Estimates, from a fitted model

compound | ML-estimated thermal conductivity k [W/(cm K)]
Ca₅La₂Si₆, 0.035
CuBiH2O (Cmcm), 0.064
Y₀.₃₈Zr₀.₆₂O₁.₉₂₆, 0.027
Zr₂Gd₀.₀₂Se₀.₉₈, 0.044
GaN₀.₉₈O₀.₀₂, 1.0
Mg₂Sn₀.₁Si₀.₉, 0.048
Al₅RbS₈, 0.018
CaGeP2, 0.073
BaSiAs₂O₈, 0.036
Fe₃In₂Se₄, 0.021
AlKS₂, 0.023
TbSc₀.₉Lu₀.₁O₃, 0.022
AgY(WO4)2, 0.019
Tl₂Na₃V₃O₁₂, 0.020
Re₃S₄Cl, 0.023
TiSrLiO₃F, 0.022